Predictions of a model fitted to DFT for materials that may not exist (not first-principles results):

orthorhombic AuIrNb2O8 (Cmm2, orthorhombic), (0 0 1) surface by ML-r2SCAN meta-GGA -> adsorption energy of CO calculated with the r²SCAN functional -1.64 eV
CuAlP2O7 (C2) by ML-r2SCAN meta-GGA -> predicted Eg 2.41 eV
rhombohedral Ti5Zn2C3 (R-3m, rhombohedral) by ML-r2SCAN meta-GGA -> mean linear CTE at 300 K 7.7 ppm/°C
amorphous Si77Sc13Al10 oxynitride with 22% N by ML-HSE06 hybrid DFT (remark: a learned potential made the glass) -> predicted electronic gap counting tail states 4.53 eV
Si0.21875Ge0.78125/GaAs on Si0.5Ge0.5(001) by ML-HSE06+SOC (remark: this method failed a lab check) -> conduction band offset of the second layer with respect to the first layer -0.01 eV
monoclinic NaDyNiWO6 (P2_1, monoclinic) by ML-r2SCAN+U, with HSE06's ε∞ -> low-frequency dielectric constant 15.7
W4N5 (I4/m) by ML-DFT (PBEsol) -> intrinsic resistivity at 300 K 44.7 micro-ohm cm
tetragonal AgMg2InSe4 (No. 121), Sm replacing Ag, under the most favorable growth conditions for the defect by ML-r2SCAN+rVV10 with HSE06 band edges (remark: further charges may be stable) -> formation energy for EF in the middle of the band gap 1.95 eV